* Hf5ZrN4 in C2/m, (11-2) surface: an ML model of the study of adsorption in HSE06 (starting from r2SCAN's structures) E_ads(Cl) from HSE06 -2.9 eV
* (001)-oriented Bi12Mg3Rh21Ta2 surface in No. 51: an ML model of the study of adsorption in HSE06 (starting from r2SCAN's structures) E_ads(H) from HSE06 -0.6 eV